* Li4CoSiO6 [#5], calculated at 300 K: ML-r2SCAN+U lattice thermal conductivity at a grain size of 100 nm 7 W/(m K)
* KYGeS4 [#113], calculated at 300 K: ML-DFT-r2SCAN lattice thermal conductivity at a grain size of 100 nm 1.1 W/(m K)